1. a-Ga₀.₆₇In₀.₁₆Sn₀.₁Zn₀.₀₇O₁.₅₁₅: ML-r²SCAN+rVV10 (remark: a learned potential made the glass) Young's modulus (Y) 118 GPa
2. Sn/6H-SiC(0001̄): ML-DFT-r2SCAN specific interfacial energy 1.6 J m⁻²
3. Zr3IrSi3 (C2/m), (20-1) surface: ML-DFT-r2SCAN adsorption energy of CO calculated with the r²SCAN functional -2.2 eV
4. Ba₇Ag(AlTe₃)₆ (P1̄): ML-DFT-HSE06 optical permittivity ε_opt 7.6
5. bilayer of VI₂: ML-r²SCAN+rVV10 (remark: this method failed a lab check) interfacial work of separation 0.21 J m⁻²
6. Cu₃Ir₃Te₈ (R3̄m): ML-DFT-HSE06 predicted electronic band gap 0.0 eV
7. HoHg(110) (Pm3̄m)/Cu₂CdGeTe₄(001) (I4̄2m) interface: ML-r²SCAN+rVV10 (remark: this method failed a lab check) separation work 1.6 J m⁻²
8. Pb3Sb on amorphous SiO2: ML-DFT-r2SCAN (remark: a learned potential made the glass) work of adhesion Wad for rigid separation 0.0 J m⁻²
9. Fe₂Sc₄O₉ (P3̄c1): ML-r²SCAN+U effective mass of electrons 24 m_0
10. LuNbO₄(221̄) (C2/c)/Ta₂O₅(100) (C2/c) junction: ML-r²SCAN+rVV10 with HSE06 band edges VBO (film − the substrate) 0.1 eV
11. Si₅O(AsO₄)₆ (R3̄): ML-DFT-r2SCAN total (electronic + ionic) dielectric constant 6.3
12. a-HfO₂ covered by crystalline Nb₃Al: ML-DFT-r2SCAN (remark: a learned potential made the glass) work of adhesion Wad for rigid separation 2.8 J m⁻²
13. Sr₃Ca₂Al₃₆Os₂₄ (P3̄1m): ML-DFT-r2SCAN G 74 GPa
14. Pt₅Se₄(001) (P2₁/c)/CaMoO₄(001) (I4₁/a) interface: ML-r²SCAN+rVV10 (remark: this method failed a lab check) separation work 0.4 J m⁻²
15. RbIn9As8Te2 (P-4m2): ML-r²SCAN+rVV10 (remark: without LO-TO splitting) highest Γ-point phonon frequency 228 1/cm
16. Al₂Te₄PdAu (I4̄2d): ML-DFT-HSE06 predicted electronic band gap 0.0 eV
17. P-3m1 ZrTe2(0001) on P63mc GaN(11-20): ML-r²SCAN+rVV10 with HSE06 band edges (remark: this method failed a lab check) Ec − EF at the interface 1.9 eV
18. Ir(001)/PdSi(111): ML-r²SCAN+rVV10 (remark: this method failed a lab check) ideal work of separation (W_sep) 4.5 J m⁻²
19. a-HfSiO₄ covered by Pt₃Ba: ML-DFT-r2SCAN (remark: a learned potential made the glass) work of adhesion Wad for rigid separation 1.2 J m⁻²
20. YGa₂(0001) (P6/mmm) contact on Na₂Te(111) (Fm3̄m): ML-r²SCAN+rVV10 with HSE06 band edges (remark: this method failed a lab check) Ec − EF at the interface 0.1 eV
21. MgCd₂SeS₂ (P3̄): ML-r²SCAN+rVV10 G 16 GPa
22. Sr₆Nb₄O₁₅ (C2/c), neutral Sr monovacancy, strontium chemical potential at its upper limit: ML-DFT-r2SCAN energy of formation 2.5 eV
23. Ba3AlP3 (Cmce), at 300 K: ML-r²SCAN+rVV10 isotopically pure lattice thermal conductivity 1.5 W/mK
24. MnRh3GaSi (P3m1): ML-DFT-r2SCAN formation enthalpy -0.7 eV atom⁻¹